Approximate values from a learned model for possibly hypothetical materials (not first-principles results).

Within ML-r2SCAN meta-GGA, CdZnGe2P4 in I-4 (at 300 K) is found to have a phonon thermal conductivity of the isotopically pure crystal of 20 W/m·K.